Estimates, from a fitted model

Columns: ML-estimated out-of-plane lattice constant [nm]; ML-estimated thermal conductivity [W/(m K)]
MnTa2C [P63/mmc, No. 194], 1.065 23
Cs3H5Pd [P4/mbm, No. 127], 0.675 1.5
Bi6SnSe10 [R-3m, No. 166], 3.495 0.77
Co2(SeS4)3 [R-3], 0.965 2.3
Nd3TeCl3O6 [P63/m, No. 176], 0.639 1.6
ZnErP [P63mc, No. 186], 0.771 8
LiEuZrS4 [I41/acd], 1.180 1.5
SrTe2 [I4/mcm, No. 140], 0.765 1.4
Bi0.93Sb0.07 [R-3m, No. 166], 1.580 7.5
Zr3Ge7 [P63/mmc], 0.938 18
SrAg1.09Ge2.91 [I4/mmm], 1.225 27
Bi2FeSr [I4/mmm, No. 139], 1.367 5.4
stannite Cu2NiS4Sn, 1.088 2.9
Ni6B2Sn5 [P-62m, No. 189], 0.680 36
SnMgAs2 [I-42d, No. 122], 1.212 5.5
B2GaMn2Rh5 [P4/mbm, No. 127], 0.3660 16
Se2PdSb3 [P-4m2], 1.094 1.4
Fe0.96NiGeCo0.04 [P63/mmc], 0.560 9
Tb2MnBaO5 [P4/mbm, No. 127], 0.647 1.9
ZrSnSe [P4/nmm], 0.889 15
MnHf3N3 [P63/m], 0.4435 9
HoAgP2 [P4/nmm], 0.919 20
NiMgYP2 [P-3m1, No. 164], 0.869 10
GaScMg2O5 [P63/mmc, No. 194], 2.551 11
Sn2Co2Tm [I4/mmm, No. 139], 1.019 19
EuAg0.95Se0.28Te0.72F [P4/nmm, No. 129], 1.053 1.0
Mn0.94Ge0.68Si0.17Bi1.99Te5 [P-3m1], 2.333 0.8
Zr2N2O [P63/mmc, No. 194], 1.000 9
Cu0.3Ir0.7Te1.63 [P-3m1, No. 164], 0.810 6.6
Co2CH2 [P-3m1, No. 164], 0.4582 21
Sr4N6O19 [P3, No. 143], 0.792 1.8
Ca2Ge3V3O14 [R-3m], 0.924 2.7